A fitted model's guesses for real and hypothetical materials (not first-principles results):

Calculations on W5Ni3DyLiO20 in I-4 with ML-r2SCAN+U yield a spacing of the two lowest conduction bands in the spin channel of the CBM of 0.02 eV.
With ML-DFT (r2SCAN), we obtain for Co6Ti2Y4C9 in P6322 a vibrational Helmholtz energy A_vib at 50 K of 68.2 meV per atom.